1. I4/mmm MoSi2 (001)/Ibam Ba2ZnSb2 (010) Schottky contact: ML-r2SCAN+rVV10 with HSE06 band edges (remark: this method failed a lab check) electron barrier 0.27 eV
2. Pm-3m TaIr3 (100)/Ima2 Ca2Ga2O5 (010) Schottky contact: ML-r2SCAN+rVV10 with HSE06 band edges (remark: this method failed a lab check) electron barrier 0.87 eV
3. I4/mmm In(001) on F-43m BP(110): ML-r2SCAN+rVV10 with HSE06 band edges (remark: this method failed a lab check) electron barrier 1.37 eV
4. P6_3/mmc Hf (0001)/Pmc2_1 ScAlN2 (010) [wurtzite (10-10)] Schottky contact: ML-r2SCAN+rVV10 with HSE06 band edges (remark: this method failed a lab check) electron barrier 1.53 eV
5. P6/mmm HfB2 (11-20)/P-3m1 Ge2Sb2Te5 (0001) Schottky contact: ML-r2SCAN+rVV10 with HSE06 band edges (remark: this method failed a lab check) electron barrier 0.06 eV
6. Immm Ti3B4 (001)/P6_3/mmc WSe2 (0001) Schottky contact: ML-r2SCAN+rVV10 with HSE06 band edges (remark: this method failed a lab check) electron barrier 0.40 eV
7. Fm-3m Cu (100)/P-3m1 BaMg2Sb2 (0001) Schottky contact: ML-r2SCAN+rVV10 with HSE06 band edges (remark: this method failed a lab check) electron barrier 0.29 eV
8. P6_3/mmc Cd (0001)/Pnma GeSe (100) Schottky contact: ML-r2SCAN+rVV10 with HSE06 band edges (remark: this method failed a lab check) electron barrier 0.48 eV
9. P6_3/mmc Ta2AlC (0001)/Fm-3m NaCl (110) Schottky contact: ML-r2SCAN+rVV10 with HSE06 band edges (remark: this method failed a lab check) electron barrier 1.19 eV
10. Fm-3m Ca(111) on P63/mmc MoN2(0001): ML-r2SCAN+rVV10 with HSE06 band edges (remark: this method failed a lab check) electron barrier 1.12 eV
11. Fm-3m Pt(111) on P4/nmm PbClF(001): ML-r2SCAN+rVV10 with HSE06 band edges (remark: this method failed a lab check) electron barrier 1.58 eV
12. Fm-3m Al (110)/P-1 HfZrO4 (101) [baddeleyite (-101)] Schottky contact: ML-r2SCAN+rVV10 with HSE06 band edges (remark: this method failed a lab check) electron barrier 0.97 eV
13. Pm-3m FeCo (110)/P6_3/mmc InGaO3 (10-10) Schottky contact: ML-r2SCAN+rVV10 with HSE06 band edges (remark: this method failed a lab check) electron barrier 0.37 eV
14. I4/mcm CuAl2(211) on P-4m2 Si3Ge(210) [diamond structure (310)]: ML-r2SCAN+rVV10 with HSE06 band edges (remark: this method failed a lab check) electron barrier 0.48 eV
15. P-6m2 WN (0001)/F-43m ZnSe (110) Schottky contact: ML-r2SCAN+rVV10 with HSE06 band edges (remark: this method failed a lab check) electron barrier 0.26 eV
16. P4/mmm MnPt (110)/I-42d CuGaSe2 (110) Schottky contact: ML-r2SCAN+rVV10 with HSE06 band edges (remark: this method failed a lab check) electron barrier 0.42 eV